Surrogate-model predictions

At the estimated HSE06 level, the S-Y pair (S_O–Y_Al) in alpha-Al2O3 in R-3c, No. 167 shows a binding energy (energy released on pairing) for E_F = E_v + E_g/2 of 0.15 eV. At the ML-HSE06 level, Cr hopping between interstitial positions in orthorhombic YF3 in Pnma, No. 62 (orthorhombic, charge state +3) shows a migration barrier of 1.86 eV.